| Compound | Theory | Remark | CBM of the second layer relative to the first layer [eV] |
|---|---|---|---|
| junction between In0.5Al0.1875Ga0.3125As and Al0.125Ga0.875As0.625Sb0.375, (001) orientation, at the in-plane lattice constant of InP | ML-HSE06+SOC | this method failed a lab check | 0.30 |
| junction between InP and GaAsSb (56.25% Sb), (001) orientation, at the in-plane lattice constant of Zn0.25Cd0.75Se | ML-HSE06+SOC | this method failed a lab check | 0.14 |
| junction between HgMgS (31.25% Hg) and SiGe (87.5% Ge), (001) orientation, at the in-plane lattice constant of GaAs | ML-HSE06+SOC | this method failed a lab check | 0.33 |
| junction between Al0.25Ga0.75As0.875P0.125 and GaAsSb (50% Sb), (001) orientation, at the in-plane lattice constant of GaAs | ML-HSE06+SOC | this method failed a lab check | -0.04 |
| junction between MgS and AlAs0.3125P0.625Sb0.0625, (110) orientation, at the in-plane lattice constant of Ge | ML-HSE06+SOC | this method failed a lab check | -0.41 |
| junction between HgTe and In0.5625Al0.25Ga0.1875As, (001) orientation, at the in-plane lattice constant of In0.875Al0.125As | ML-HSE06+SOC | this method failed a lab check | 0.16 |
| junction between InGaP (75% In) and AlGaAs (93.75% Al), (110) orientation, at the in-plane lattice constant of GaAs0.33P0.67 | ML-HSE06+SOC | this method failed a lab check | 0.01 |
| junction between InAlN (6.25% In) and AlGaN (18.75% Al), (0001) orientation, at the in-plane lattice constant of ZnO | ML-HSE06+SOC | this method failed a lab check | -0.77 |
| InSb/Al0.25Ga0.75P on In0.0625Ga0.9375As(001) | ML-HSE06+SOC | this method failed a lab check | 0.36 |
| junction between InAlSb (50% In) and In0.0625Al0.3125Ga0.625As, (001) orientation, at the in-plane lattice constant of AlP | ML-HSE06+SOC | this method failed a lab check | 0.55 |
| MgS/Cd0.5625Mg0.4375S0.6875Te0.3125 on In0.5Al0.5P(001) | ML-HSE06+SOC | this method failed a lab check | -0.82 |
| junction between In0.5Ga0.5As0.6875Sb0.3125 and InAlSb (25% In), (001) orientation, at the in-plane lattice constant of In0.75Al0.25As | ML-HSE06+SOC | this method failed a lab check | 0.88 |
| junction between In0.0625Al0.75Ga0.1875As0.75P0.25 and GaAsSb (31.25% Sb), (001) orientation, at the in-plane lattice constant of In0.0625Al0.9375As | ML-HSE06+SOC | this method failed a lab check | -0.10 |
| junction between InGaAs (37.5% In) and GaAsSb (75% Sb), (110) orientation, at the in-plane lattice constant of AlAs | ML-HSE06+SOC | this method failed a lab check | 0.29 |
| Al0.1875Ga0.8125N/In0.125Al0.625Ga0.25N on Al0.4375Ga0.5625N(0001) | ML-HSE06+SOC | this method failed a lab check | 0.08 |
| junction between CdSeTe (81.25% Te) and InSb, (001) orientation, at the in-plane lattice constant of CdTe | ML-HSE06+SOC | this method failed a lab check | -0.26 |
| ZnS0.125Te0.875/In0.1875Al0.0625Ga0.75As on InP(001) | ML-HSE06+SOC | this method failed a lab check | -1.05 |
| In0.875Ga0.125As0.3125P0.6875/In0.8125Ga0.1875As0.5P0.5 on InP(110) | ML-HSE06+SOC | this method failed a lab check | -0.06 |
| junction between AlGaN (81.25% Al) and In0.0625Al0.3125Ga0.625N, (0001) orientation, at the in-plane lattice constant of GaN | ML-HSE06+SOC | this method failed a lab check | -0.86 |
| junction between GeSn (12.5% Sn) and Si0.875Ge0.0625Sn0.0625, (001) orientation, at the in-plane lattice constant of Si0.125Ge0.875 | ML-HSE06+SOC | this method failed a lab check | -0.47 |
| Hg0.4375Cd0.5625Te/Hg0.5Mg0.5Se0.125Te0.875 on CdTe(001) | ML-HSE06+SOC | this method failed a lab check | 0.28 |
| GaSb/In0.1875Al0.5625Ga0.25As on MgS0.5Te0.5(110) | ML-HSE06+SOC | this method failed a lab check | -0.44 |
| junction between InGaSb (18.75% In) and AlAsSb (93.75% Sb), (110) orientation, at the in-plane lattice constant of InP | ML-HSE06+SOC | this method failed a lab check | 0.12 |
| junction between InAlP (68.75% In) and GaAsP (31.25% P), (001) orientation, at the in-plane lattice constant of GaAs | ML-HSE06+SOC | this method failed a lab check | -0.12 |